Machine-learning estimates, not calculations

1. hafnon, HfSiO4, Cu_Si substitution paired with a Sn atom occupying a Hf site: ML-estimated HSE06 (remark: shallow levels aren't counted) -1/-2 level, VBM-referenced 2.25 eV
2. Hf0.5Zr0.5O2 in hafnia's polar orthorhombic form, with Hf and Zr in alternate (001) planes, Fe_Zr-Se_O complex: ML-predicted HSE06 (remark: shallow levels aren't counted) -3/-4 thermodynamic level (from VBM) 5.44 eV
3. polar orthorhombic HfO2, Mo on the Hf sublattice immediately neighbouring Mo on the Hf sublattice: ML-HSE06 (remark: shallow levels aren't counted) thermodynamic -1/-2 level above the valence band 4.6 eV
4. β-Ga2O3, nearest-neighbor pair of interstitial N and N replacing an O atom: ML-HSE06 (remark: shallow levels aren't counted) +4/+3 ionization level above the VBM 0.69 eV
5. theta-Al2O3 [C2/m], one Mn atom in place of a host Al atom paired with Sc substituting for Al at nearest-neighbour distance: ML-HSE06 (remark: shallow levels aren't counted) ε(0/-1) − E_V 3.25 eV
6. diamond cubic Si, pair made of an interstitial Cu atom and an interstitial vanadium atom: ML-hybrid DFT (HSE06) (remark: shallow levels aren't counted) ε(0/+) − E_v 0.69 eV
7. fluorite CeO2, empty Ce lattice site and P substituting for Ce side by side: ML-predicted HSE06 (remark: shallow levels aren't counted) (+1/0) level measured from the valence band maximum 1.12 eV
8. wurtzite AlN [P63mc], nearest-neighbor pair of interstitial Fe and a Cl_i interstitial: ML-predicted HSE06 (remark: shallow levels aren't counted) ε(0/-1) above the valence band maximum 4.07 eV
9. bixbyite In2O3, Ag at an In site next to a V_O vacancy: surrogate HSE06 (remark: shallow levels aren't counted) transition level above valence band (+1/0) 0.77 eV
10. bulk 2H-WS2, Mn_W-Zr_W pair: surrogate HSE06 (remark: shallow levels aren't counted) transition level above valence band (0/-1) 0.19 eV
11. hexagonal La2O3 [P-3m1], Sn on La's site next to interstitial C: surrogate HSE06 (remark: shallow levels aren't counted) location of ε(-3/-5) above the valence band edge 5.14 eV
12. α-quartz SiO2, nearest-neighbor pair of a Zr atom occupying a Si site and Se in place of one O atom: ML-estimated HSE06 (remark: shallow levels aren't counted) transition level above valence band (+1/0) 2.23 eV
13. wurtzite GaN, P substituting for N immediately neighbouring the As-on-Ga substitution: estimated HSE06 (remark: shallow levels aren't counted) location of ε(+2/0) above the valence band edge 2.35 eV
14. 4H-SiC, Ti on Si's site next to interstitial Be: ML-HSE06 (remark: shallow levels aren't counted) E(0/-1) − E_VBM 2.84 eV
15. beta-Si3N4 [P63/m], vacancy left by a missing N atom paired with a vacancy left by a missing N atom at nearest-neighbour distance: ML-predicted HSE06 (remark: shallow levels aren't counted) -1/-2 level, VBM-referenced 3.48 eV
16. cubic Y2O3 [Ia-3], magnesium in place of one yttrium atom paired with strontium at an yttrium site: ML-estimated HSE06 (remark: shallow levels aren't counted) ε(-1/-2) above the valence band maximum 1.34 eV